Estimates, from a fitted model

Columns: ML-estimated band gap [electronvolts]; ML-estimated Debye temperature [K]
Ga4Se7Ge: 2.48 230
CsLi2TeS6: 2.23 210
Cs2.98K0.02SbSe4: 2.17 110
As0.7Au0.3LaTe (space group Pnma, no. 62): 0.35 230
Ag3Au0.4Rb0.6Se2: 0.74 150
Ti0.95Si0.05O2: 3.28 690
Al0.64Ga0.0039In0.1261B0.23As (space group P63mc, no. 186): 1.62 360
K0.01Rb0.99H (space group Fm-3m, no. 225): 4.83 190
CuSbPbS0.4Se2.6: 0.88 170
Sb1.77Bi0.23Te3: 0.21 170
BiI0.5Br0.5: 0.15 110
LaIrO3: 1.21 350
Ce6Ti3S14: 0.87 320
AgZnInTe3: 1.30 180
Nd3SnTiS7: 1.34 280
CsMgBr3: 6.54 140
Bi0.5Y0.5ClO: 3.54 260
K0.59Rb0.41I: 5.70 120
Pt2Sb2O4Se: 1.30 220
SrTiC0.06N1.94 (space group P4/nmm): 1.57 450
SrSnAg2S4 (space group I-42m, no. 121): 1.59 200
Zn0.9Mg0.1Ga1.9917Cr0.0067Fe0.0016O4: 4.39 550
MgGa2Te4: 1.80 190
Y3Si2As3Se13: 1.55 210
TeAsRh: 0.68 350
Ba3Sn0.17Bi2.83Se8: 0.88 180
Gd1.99Ca0.01O2S: 4.67 370
Ca3Ga2P4: 1.64 370
CrF: 1.94 340
Na2CdSiS4: 3.31 260
GaSb0.92N0.08: 0.52 270
Rb1.54Co0.43Ti7.57O16: 2.48 520